Estimates for ideal, clean interfaces

Formula	Functional	Remark	Work of separation [J/m²]
Ga$_2$O$_3$(01$\bar{1}$2) [R$\bar{3}$c] with a Sr(0001) [P6$_3$/mmc] overlayer	ML-predicted r2SCAN+rVV10	this method failed a lab check: work of separation	2.32
P42/mnm SnO2(100) on R-3 MgTiO3(10-14)	ML-predicted r2SCAN+rVV10	-	1